Surrogate-model predictions

film of MoP(10-11) on TaN(10-10) [P-6m2] | ML-r2SCAN+rVV10 | work per unit area to separate the interface into two free surfaces 2.5 J m⁻²
film of Nb2C(201) on Mo2N(001) | ML-r2SCAN+rVV10 | work per unit area to separate the interface into two free surfaces 4.54 J m⁻²
film of PaAs2(001) on PbI2(0001) | ML-r2SCAN+rVV10 (remark: this method failed a lab check: work of separation) | work per unit area to separate the interface into two free surfaces 0.33 J m⁻²
Fm-3m LaSb(100) on Pna21 CdP2(100) | ML-r2SCAN+rVV10 (remark: this method failed a lab check: work of separation) | work per unit area to separate the interface into two free surfaces 0.78 J m⁻²
N-terminated TaN(0001) (tungsten carbide structure)–Y(0001) interface | ML-r2SCAN+rVV10 (remark: this method has passed no lab check, and failed one on pairs that react) | reversible work per unit area to separate the interface into two free surfaces 6.45 J m⁻²
film of Pt(110) on PrMg(100) | ML-r2SCAN+rVV10 | work per unit area to separate the interface into two free surfaces 4.93 J m⁻²
film of NaMgF3(010) on ZnGeN2(010) | ML-r2SCAN+rVV10 | work per unit area to separate the interface into two free surfaces 1.43 J m⁻²
Pm-3m TiTc(100) on I-4 ZnAl2Se4(100) | ML-r2SCAN+rVV10 (remark: this method failed a lab check: work of separation) | work per unit area to separate the interface into two free surfaces 1.59 J m⁻²
Fm-3m Au(111) on P63mc MoN(11-20) | ML-r2SCAN+rVV10 | work per unit area to separate the interface into two free surfaces 2.34 J m⁻²
SrO(110) (rock salt type)–Hf(0001) interface | ML-r2SCAN+rVV10 (remark: this method failed a lab check: a work of adhesion's change between two substrates) | reversible work per unit area to separate the interface into two free surfaces 2.33 J m⁻²
film of MgPd(111) on Nd(0001) | ML-r2SCAN+rVV10 | work per unit area to separate the interface into two free surfaces 2.6 J m⁻²
film of MnPt(101) on RbNdSe2(10-14) | ML-r2SCAN+rVV10 (remark: this method failed a lab check: work of separation) | work per unit area to separate the interface into two free surfaces 1.11 J m⁻²
film of NdCd(100) on Yb(100) | ML-r2SCAN+rVV10 | work per unit area to separate the interface into two free surfaces 1.98 J m⁻²
film of PbSe(100) on BaS(100) | ML-r2SCAN+rVV10 | work per unit area to separate the interface into two free surfaces 0.81 J m⁻²
R-3m KLaTe2(10-11) on I4/mmm Ca4As2O(101) | ML-r2SCAN+rVV10 | work per unit area to separate the interface into two free surfaces 1.08 J m⁻²